Properties predicted by machine learning (not first-principles results).

Q: What does ML-DFT-r2SCAN give for rhombohedral CaTaAs<sub>2</sub> (R-3m, #166)?
A: The predicted band gap is 0.00 eV.

Q: What does ML-DFT-HSE06 give for C<sub>As</sub> in orthorhombic LiSiAsTe (Pca2<sub>1</sub>, #29) (remark: further charges may be stable)?
A: The transition level above valence band (0/-1) is 0.22 eV.

Q: What does ML-DFT-r2SCAN give for orthorhombic manganese metavanadate (Pbca, #61)?
A: The hole mass is 6.2 m_e.

Task: estimate the ML-DFT-HSE06 result for monoclinic Pr<sub>2</sub>GeSi<sub>2</sub>Se<sub>8</sub> (Cc, #9) (remark: 4f levels left out).
Answer: predicted band gap 2.48 eV

Task: estimate the ML-r2SCAN+rVV10 result for orthorhombic Sn<sub>3</sub>Au<sub>3</sub>In (Pnma, #62).
Answer: shear modulus 19.1 GPa

Q: What does ML-DFT-r2SCAN give for the rhombohedral ZrTa<sub>4</sub>N<sub>3</sub> (01-15) surface (R-3m, #166)?
A: The surface energy is 2.14 J/m².

Q: What does ML-r2SCAN+rVV10 give for non-crystalline aluminum scandium oxynitride (Al<sub>0.52</sub>Sc<sub>0.48</sub>O<sub>1.327</sub>N<sub>0.115</sub>) (remark: a learned potential made the glass)?
A: The density is 3.47 g/cm³.

Q: What does ML-r2SCAN+rVV10 give for the monoclinic Bi<sub>2</sub>O<sub>3</sub>(010)/cubic GaAs(110) interface (remark: this method failed a lab check)?
A: The work of separation is 0.66 J/m².

Q: What does ML-r2SCAN+rVV10 give for the single-layer WSSe (S side down)/TiS<sub>2</sub> interface?
A: The unrelaxed work of separation is 0.29 J/m².

Q: What does an ML model of the study of adsorption in HSE06 (starting from r2SCAN+rVV10's structures) give for the orthorhombic TiRu<sub>2</sub>P<sub>3</sub> (001) surface (P2<sub>1</sub>2<sub>1</sub>2<sub>1</sub>, #19)?
A: The adsorption energy of H by HSE06 is -0.40 eV.

Q: What does ML-r2SCAN+rVV10 give for orthorhombic indium oxyhydroxide (Pnma, #62)?
A: The mean electron mass is 0.28 electron masses.

Task: estimate the ML-r2SCAN+rVV10 with HSE06 band edges result for the single-layer Sb<sub>2</sub>Te<sub>3</sub>/Mo(110) interface (remark: this method failed a lab check).
Answer: electron barrier -0.27 eV